These calculated values have been blurred a little, so none is exact

zinc-blende gallium arsenide, $\mathrm{v_{Ga}}$-mediated $\mathrm{Mg_{Ga}}$ diffusion, q=-4 by approximate r2SCAN (remark: The guest and the vacancy have formal charges of one sign, so they may repel, and be kept together only by the definition; In r2SCAN a form with the empty site further from the guest, or the host further rearranged, lies up to 0.2 eV below the lowest compact form; The r2SCAN search in 216 sites also met a path whose top is at only about 1.8 eV) => migration barrier (in all three dimensions) 2.19 eV
rutile germania, $\mathrm{v_{Ge}}$-mediated $\mathrm{Nb_{Ge}}$ diffusion, q=-3 by approximate r2SCAN => migration barrier (along [0 0 1]) 4.22 eV